Estimates for ideal, clean interfaces

* WB (112) grown on Ir₃Ge₇ (100): ML-estimated r²SCAN+rVV10 work of separation 2.7 J/m²
* ScGe (111) grown on BaAgP (101̄0): ML-estimated r²SCAN+rVV10 (remark: this method failed a lab check: work of separation) work of separation 0.98 J/m²
* RuO₂ (110) grown on cubic HfO₂ (111): ML-estimated r²SCAN+rVV10 (remark: this method failed a lab check: work of separation) work of separation 1.45 J/m²
* TaN (112̄0) (P6̄2m) grown on monoclinic Al₂O₃ (100): ML-estimated r²SCAN+rVV10 (remark: this method failed a lab check: work of separation) work of separation 1.24 J/m²
* interface between CuZn (110) and rock salt-type LiF (001): ML-estimated r²SCAN+rVV10 (remark: this method failed a lab check: a work of adhesion's change between two substrates) work of separation 0.34 J/m²
* SiTe₂ (011̄1) grown on ε-GaSe (0001): ML-estimated r²SCAN+rVV10 (remark: this method failed a lab check: work of separation) work of separation 0.2 J/m²
* Ti₂N (210) grown on hexagonal Si₃N₄ (101̄0): ML-estimated r²SCAN+rVV10 (remark: this method failed a lab check: work of separation) work of separation 3.35 J/m²
* Fm-3m HfN(100) on Fd-3m LiGa(100): ML-estimated r²SCAN+rVV10 work of separation 1.99 J/m²
* TmTl (100) grown on CaHCl (001): ML-estimated r²SCAN+rVV10 (remark: this method failed a lab check: work of separation) work of separation 0.75 J/m²
* CaTi₂O₄ (021) grown on rhombohedral MoS₂ (0001): ML-estimated r²SCAN+rVV10 (remark: this method failed a lab check: work of separation) work of separation 1.59 J/m²
* BaSrTi₂O₆ (110) [perovskite (100)] grown on La₃TaO₇ (100): ML-estimated r²SCAN+rVV10 work of separation 1.68 J/m²
* Im-3m Na(111) on P-4m2 AlInAs2(100) [zincblende (110)]: ML-estimated r²SCAN+rVV10 (remark: this method failed a lab check: work of separation) work of separation 1.01 J/m²
* Ag₃Sn (001) grown on Rh (100): ML-estimated r²SCAN+rVV10 work of separation 3.26 J/m²
* interface between CuZn (110) and N-terminated TaN (101̄2) (tungsten carbide type): ML-estimated r²SCAN+rVV10 (remark: this method has passed no lab check, and failed one on pairs that react) work of separation 1.76 J/m²
* Ru₄Si₃ (001) grown on FeB (210): ML-estimated r²SCAN+rVV10 work of separation 3.71 J/m²
* InTe (100) grown on Ti₉Se₂ (010): ML-estimated r²SCAN+rVV10 work of separation 1.42 J/m²